These calculated values have been blurred a little, so none is exact

When a complex of C replacing a N atom and Zr in place of one Al atom in wurtzite AlN is calculated with approximate HSE06, the association energy for C_N(+1) + Zr_Al(+1) + h⁺ → C_N–Zr_Al(+3) is -0.52 eV.
We ran approximate HSE06 on a single O vacancy in the first coordination shell of a single O vacancy in rutile GeO2 (space group P42/mnm) (remark: v_O–v_O(+4) may not be converged) and found that its complex binding energy, v_O(+2) + v_O(+2) → v_O–v_O(+4) is -0.59 eV.
We ran approximate HSE06 on substitutional N on the P sublattice beside Mg substituting for In in zinc-blende InP and found that its binding energy evaluated at mid-gap is 0.37 eV.
When the In_Sn-In_Sn pair in alpha-SnO (space group P4/nmm) is calculated with approximate HSE06, the transition level above valence band (0/-1) is 0.63 eV.
When Ba on Hf's site next to interstitial Cu in monoclinic HfO2 is calculated with approximate HSE06 (remark: Ba_Hf–Cu_i(+3) may not be converged; the host may rearrange around Ba_Hf–Cu_i(+3)), the +3/+2 level, VBM-referenced is 0.33 eV.
We ran approximate HSE06 on a H_i interstitial beside a Mg atom occupying a Si site in 4H-SiC and found that its binding energy (positive if they attract) (Mg_Si(0) + H_i(+1) → Mg_Si–H_i(+1)) is 1.94 eV.
When Nb substituting for Sn next to a vacancy left by a missing Sn atom in tetragonal rutile SnO2 is calculated with approximate HSE06 (remark: the host may rearrange around Nb_Sn–v_Sn(0); Nb_Sn–v_Sn can rearrange into a lower defect), the ε(0/-2) referenced to the valence band edge is 1.83 eV.
We ran approximate HSE06 on Li substituting for Al in α-Al2O3 (remark: the host may rearrange around Li_Al(+2); the host may rearrange around Li_Al(+1)) and found that its transition level above valence band (+2/+1) is 0.89 eV.
When the nearest-neighbour pair of the N_O substitutional defect and Sr substituting for Zr in monoclinic ZrO2 (space group P21/c) is calculated with approximate HSE06 (remark: N_O–Sr_Zr(+5) may not be converged; the host may rearrange around Sr_Zr(0)), the energy lowering upon pairing, N_O(+5) + Sr_Zr(0) → N_O–Sr_Zr(+5) is 0.99 eV.
We ran approximate HSE06 on Pt on Si's site next to Se on Si's site in silicon and found that its (+1/0) level measured from the valence band maximum is 0.85 eV.
When a nearest-neighbor pair of Ge on the Si site and C substituting for Si in β-Si3N4 is calculated with approximate HSE06, the energy lowering upon pairing, C_Si(-1) + Ge_Si(0) → C_Si–Ge_Si(-1) is 0.31 eV.
When Ar on interstitial sites [0] in ZnO (wurtzite) is calculated with approximate HSE06, the migration enthalpy (within the (0 0 1) plane) is 0.56 eV.
We ran approximate HSE06 on Zn on the Cu sublattice and substitutional Na on the Cu site on neighbouring sites in cuprite Cu2O and found that its ε(+1/0) − E_V is 1.8 eV.
When the nearest-neighbour configuration of the P_Ge substitutional defect and the H interstitial in α-Ge is calculated with approximate HSE06 (remark: at or just beyond a band edge in HSE06), the transition level above valence band (+2/0) is -0.32 eV.
When a Be atom occupying a Ga site paired with a Li atom at an interstitial site in zinc-blende GaAs (space group F-43m) is calculated with approximate HSE06, the binding energy with pair and constituents neutral is 1.66 eV.
We ran approximate r2SCAN on the Cl_O-V_O pair in charge state +1 in bixbyite Y2O3 (remark: At the highest saddle the closed shell isn't the lowest electronic state; If the spin changes on the way, to 2 unpaired electrons, the barrier in r2SCAN could be as low as 2.29 eV) and found that its migration barrier (in all three dimensions) is 2.1 eV.
When Ti on Ga's site in monoclinic Ga2O3 is calculated with approximate HSE06, the ε(+1/0) above the valence band maximum is 3.25 eV.
We ran approximate HSE06 on Mo on In's site next to Sn on In's site in bixbyite In2O3 (space group Ia-3) and found that its binding energy (positive if they attract) (Mo_In(+1) + Sn_In(+1) → Mo_In–Sn_In(+2)) is -0.09 eV.
When interstitially diffusing Si, q = +2 in bulk hexagonal BN is calculated with approximate HSE06, the migration barrier (within the (0 0 1) plane) is 0.16 eV.
When Au-site Ag with an adjacent Au vacancy in Au (fcc) is calculated with approximate r2SCAN, the kinetic barrier to long-range diffusion (in all three dimensions) is 0.05 eV.
When the Hf-on-Al substitution directly beside the Hf-on-Al substitution in rhombohedral LaAlO3 (space group R-3c) is calculated with approximate HSE06, the equilibrium binding energy at the valence band's top is -0.04 eV.
We ran approximate HSE06 on substitutional Ti on the Zn sublattice diffusing with a Zn vacancy with charge 0 in zinc-blende ZnTe and found that its migration energy (in all three dimensions) is 1.43 eV.
We ran approximate HSE06 on Ga occupying one Zn site in the first coordination shell of Li on the Zn sublattice in crystalline InGaZnO4, with Ga and Zn ordered in rows and found that its binding energy for all-neutral constituents is 3.28 eV.
We ran approximate HSE06 on mobile interstitial P in the +5 charge state in TiO2 (space group I41/amd) (anatase) and found that its migration barrier (in all three dimensions) is 2.25 eV.
We ran approximate r2SCAN on the +2 state of Pd atom at an interstitial site in hexagonal La2O3 and found that its diffusion barrier (within the (0 0 1) plane) is 1.37 eV.
We ran approximate HSE06 on a complex of Si at an In site and a missing Ga atom in In0.5Ga0.5As, with In and Ga in alternate (001) planes (the real alloy is mostly random) (remark: Si_In–v_Ga(0) may not be converged; Si_In–v_Ga can rearrange into a lower defect; v_Ga can rearrange into a lower defect) and found that its energy gain upon Si_In(+1) + v_Ga(-1) → Si_In–v_Ga(0) is 0.81 eV.
We ran approximate HSE06 on Mn migration by the interstitial mechanism in GaSb (space group F-43m) (zinc-blende, charge +1, unpaired electrons: 4) and found that its rate-limiting migration barrier (in all three dimensions) is 0.1 eV.
When a V_Ga vacancy in wurtzite GaN is calculated with approximate HSE06, the +1/0 charge-state transition energy above the VBM is 1.39 eV.
When the interstitial Be atom carrying total charge +2 in WS2 (bulk 2H) is calculated with approximate r2SCAN, the diffusion barrier (within the (0 0 1) plane) is 0.52 eV.
We ran approximate r2SCAN on P_i^+5 in SrTiO3 (tetragonal) and found that its energy barrier for diffusion (excluding formation) (in all three dimensions) is 2.41 eV.
We ran approximate r2SCAN on Ti atom at an interstitial site with charge +4 in Hf0.5Zr0.5O2 in hafnia's polar orthorhombic form, with Hf and Zr in alternate (001) planes (remark: The lowest form's or the saddle's largest moves, in the smaller cell and then in HSE06, add up to over 0.8 Å, so HSE06's value is less sure) and found that its migration energy (along [1 0 0]) is 2.69 eV.
We ran approximate HSE06 on the O vacancy next to Al on the Si sublattice in ZrSiO4 (space group I41/amd) and found that its association energy for Al_Si(-1) + v_O(-1) → Al_Si–v_O(-2) is -0.91 eV.